Machine-learning estimates, not calculations

| compound | symmetry | system | functional | remark | result |
|---|---|---|---|---|---|
| cubic CdTe | - | Zr_Cd-Ga_Cd complex | estimated hybrid DFT (HSE06) | - | binding energy ((Ga_Cd–Zr_Cd)[+1] from Ga_Cd[+1] + Zr_Cd[0], positive if bound) 0.11 eV |
| SiC | P63mc | Fe–vacancy pair moving on the C sublattice, 4H, q=+2 | ML-predicted DFT (r2SCAN) | - | migration barrier 5.55 eV |
| alpha-Al2O3 | R-3c | Hf on Al's site next to Ta on Al's site | surrogate hybrid DFT (HSE06) | - | binding energy ((Hf_Al–Ta_Al)[0] from Hf_Al[0] + Ta_Al[0], positive if bound) 1.67 eV |
| monoclinic ZrO2 | P21/c | Na_Zr-N_O complex | estimated hybrid DFT (HSE06) | shallow levels aren't counted | trap level E_t − E_v (+3/+4) 1.07 eV |
| CaF2 | Fm-3m | Y–vacancy pair moving on the Ca sublattice, fluorite-type, q=-1 | ML-predicted hybrid DFT (HSE06) | - | migration barrier 2.29 eV |
| cubic Sc2O3 | - | Ge_Sc-Al_Sc complex | ML-estimated hybrid DFT (HSE06) | shallow levels aren't counted | trap level E_t − E_v (−1/+1) 4 eV |
| ZnTe | F-43m | migration of the In interstitial, zinc-blende, q=+1 | estimated hybrid DFT (HSE06) | - | migration barrier 1.07 eV |
| 2H-AlN | - | Na_Al-Na_Al complex | estimated hybrid DFT (HSE06) | - | binding energy (neutral defects, positive if bound) 1.1 eV |
| LiTaO3 | R3c | migration of the Zr interstitial, rhombohedral, q=+4 | ML-estimated DFT (r2SCAN) | - | migration barrier 3.6 eV |
| NiSi2 | Fm-3m | B–vacancy pair moving on the Ni sublattice, fluorite-type | ML-estimated DFT (r2SCAN) | - | migration barrier 2.52 eV |
| bixbyite In2O3 | Ia-3 | Mg_In-La_In complex | surrogate hybrid DFT (HSE06) | - | binding energy (neutral defects, positive if bound) 0.34 eV |
| rhombohedral perovskite LaAlO3 | - | W_La-Ga_Al complex | ML-estimated hybrid DFT (HSE06) | shallow levels aren't counted | trap level E_t − E_v (−3/−2) 5.26 eV |
| HfZrO4 | Pc | Ag on Hf's site next to Sr on Zr's site, an ordered alloy | surrogate hybrid DFT (HSE06) | - | binding energy ((Ag_Hf–Sr_Zr)[−1] from Ag_Hf[−1] + Sr_Zr[0], positive if bound) 1.08 eV |
| BN | F-43m | Ba on B's site next to Fe on B's site | ML-predicted hybrid DFT (HSE06) | - | binding energy ((Ba_B–Fe_B)[−1] from Ba_B[−1] + Fe_B[0], positive if bound) 0.5 eV |
| ZnSe | F-43m | migration of the W interstitial, zinc-blende, q=+2 | surrogate DFT (r2SCAN) | - | migration barrier 1.04 eV |
| zinc-blende GaAs | F-43m | Al on Ga's site next to F on As's site | estimated hybrid DFT (HSE06) | shallow levels aren't counted | trap level E_t − E_v (−2/0) 1.28 eV |
| monoclinic HfO2 | P21/c | S on O's site next to interstitial Ni | ML-estimated hybrid DFT (HSE06) | shallow levels aren't counted | trap level E_t − E_v (+2/+4) 1.53 eV |
| cuprite Cu2O | - | V_Cu-As_O complex | surrogate hybrid DFT (HSE06) | shallow levels aren't counted | trap level E_t − E_v (−2/−1) 1.89 eV |
| alpha-GaN | - | F_i-C_N complex | surrogate hybrid DFT (HSE06) | - | binding energy ((C_N–F_i)[−2] from C_N[−1] + F_i[−1], positive if bound) -0.46 eV |
| La2O3 | P-3m1 | P–vacancy pair moving on the O sublattice, hexagonal, q=+1 | estimated DFT (r2SCAN) | - | migration barrier 1.51 eV |
| ZnO | P63mc | migration of the Mo interstitial, wurtzite, q=+2 | estimated DFT (r2SCAN) | - | migration barrier 1.09 eV |
| Si2N2O | Cmc21 | Nb_Si-N_O complex | ML-predicted hybrid DFT (HSE06) | shallow levels aren't counted | trap level E_t − E_v (0/+1) 0.81 eV |
| rutile TiO2 | - | Sr_Ti-Al_Ti complex | ML-estimated hybrid DFT (HSE06) | - | binding energy (E_F = E_v + E_g/2, positive if bound) 0.06 eV |
| cubic diamond (C) | - | O_i-P_C complex | ML-estimated hybrid DFT (HSE06) | - | binding energy (p-type limit, E_F = E_v, positive if bound) -0.08 eV |
| cubic Y2O3 | - | Si_Y-P_Y complex | estimated hybrid DFT (HSE06) | - | binding energy ((P_Y–Si_Y)[−1] from P_Y[0] + Si_Y[−1], positive if bound) 1.68 eV |
| GaP | F-43m | migration of the F interstitial, zinc-blende, q=+1 | estimated hybrid DFT (HSE06) | - | migration barrier 2.14 eV |
| MgO | Fm-3m | Ga on Mg's site next to P on O's site | ML-predicted hybrid DFT (HSE06) | shallow levels aren't counted | trap level E_t − E_v (+2/+4) 0.72 eV |
| fluorite CeO2 | - | V_O-W_Ce complex | ML-estimated hybrid DFT (HSE06) | - | binding energy ((W_Ce–V_O)[+4] from W_Ce[+2] + V_O[+2], positive if bound) -0.05 eV |
| SiO2 | P3221 | migration of the Te interstitial, α-quartz, q=0 | ML-DFT (r2SCAN) | - | migration barrier 0.64 eV |
| monoclinic Ga2O3 | - | V_O-Mo_Ga complex | ML-hybrid DFT (HSE06) | - | binding energy ((Mo_Ga–V_O)[+1] from Mo_Ga[+1] + V_O[0], positive if bound) 0.3 eV |
| TaN | P-6m2 | Mn–vacancy pair moving on the N sublattice, WC-type | surrogate DFT (r2SCAN) | - | migration barrier 4.69 eV |
| GeO2 | P42/mnm | W migration by the interstitial mechanism, rutile, charge +4 | surrogate hybrid DFT (HSE06) | - | migration barrier 2.02 eV |